Estimates for ideal, clean interfaces

1. I-42m Cu2ZnSiTe4(001) on Imma Zn2SnO4(001) [spinel (100)]: surrogate r2SCAN+rVV10 ideal work of separation (W_sep) 1 J/m2
2. Pm-3m TbMg(110) on P63/mmc Mo2GaC(10-10): surrogate r2SCAN+rVV10 ideal work of separation (W_sep) 2.2 J/m2
3. Pnma YScO3(100) on I41/a SrMoO4(001): surrogate r2SCAN+rVV10 ideal work of separation (W_sep) 1.2 J/m2
4. P4/nmm CaHCl(001)/C2/c Ta2O5(110) junction: surrogate r2SCAN+rVV10 ideal work of separation (W_sep) 0.4 J/m2
5. P4/mmm MnPt(001)/Fm-3m Pt(110) junction: surrogate r2SCAN+rVV10 ideal work of separation (W_sep) 5.1 J/m2
6. VSi-terminated V3Si(001) covered by Pd(111): surrogate r2SCAN+rVV10 (remark: this method has passed no lab check, and failed one on pairs that react) separation work 5 J/m2
7. Fddd TiSi2(111)/P6_3/mmc VP(10-10) junction: surrogate r2SCAN+rVV10 ideal work of separation (W_sep) 2.4 J/m2
8. Cmcm BaPd(010)/P6_3/mmc Lu(0001) junction: surrogate r2SCAN+rVV10 ideal work of separation (W_sep) 1.7 J/m2
9. AlPO4(10−12) covered by Ir(111): surrogate r2SCAN+rVV10 (remark: this method failed a lab check: a work of adhesion's change between two substrates) separation work 0.8 J/m2
10. Fm-3m Au(110) on P-3m1 PdTe2(0001): surrogate r2SCAN+rVV10 ideal work of separation (W_sep) 1.4 J/m2
11. Pna2_1 LiB3O5(100)/P2_13 FeSi(110) junction: surrogate r2SCAN+rVV10 ideal work of separation (W_sep) 0.8 J/m2
12. I4/mmm In(101)/Pnma LaCrO3(110) junction: surrogate r2SCAN+rVV10 (remark: this method failed a lab check: work of separation) ideal work of separation (W_sep) 1 J/m2
13. I4/mmm In(110) on I4/mmm Rb2CaH4(001): surrogate r2SCAN+rVV10 (remark: this method failed a lab check: work of separation) ideal work of separation (W_sep) 0.4 J/m2
14. Pmmn Cu3Al(001) on R-3 BaSnF6(01-12): surrogate r2SCAN+rVV10 (remark: this method failed a lab check: work of separation) ideal work of separation (W_sep) 0.6 J/m2
15. P3_121 AlPO4(10-10)/R-3m KErS2(10-14) junction: surrogate r2SCAN+rVV10 ideal work of separation (W_sep) 0.6 J/m2
16. P63/mcm Nb5N6(0001) on Pm-3m YAg(111): surrogate r2SCAN+rVV10 ideal work of separation (W_sep) 3.3 J/m2
17. Pm-3m ScAl3(100)/I4_1/amd BaCu2O2(001) junction: surrogate r2SCAN+rVV10 (remark: this method failed a lab check: work of separation) ideal work of separation (W_sep) 2.3 J/m2
18. Fm-3m Cu(111) on P4/mmm TiAl(110): surrogate r2SCAN+rVV10 ideal work of separation (W_sep) 3.3 J/m2
19. I4/mcm CuAl2(110)/I4/mmm La2BiO2(103) junction: surrogate r2SCAN+rVV10 ideal work of separation (W_sep) 1.5 J/m2
20. Fm-3m Al(100)/I-4 Ni3P(110) junction: surrogate r2SCAN+rVV10 ideal work of separation (W_sep) 2.9 J/m2
21. Ni(111) on C(001) (diamond structure): surrogate r2SCAN+rVV10 (remark: this method failed its lab check) separation work 3.6 J/m2
22. P4/mmm MnGa(001)/Fm-3m Ag(110) junction: surrogate r2SCAN+rVV10 ideal work of separation (W_sep) 2.6 J/m2
23. P42/mnm IrO2(100) on I41/amd LuVO4(100): surrogate r2SCAN+rVV10 (remark: this method failed a lab check: work of separation) ideal work of separation (W_sep) 1 J/m2
24. Pm-3m ScAl3(100)/Fm-3m Pt(110) junction: surrogate r2SCAN+rVV10 ideal work of separation (W_sep) 5.2 J/m2
25. P21/m HfS3(001) on P63mc GaN(11-20): surrogate r2SCAN+rVV10 ideal work of separation (W_sep) 0.3 J/m2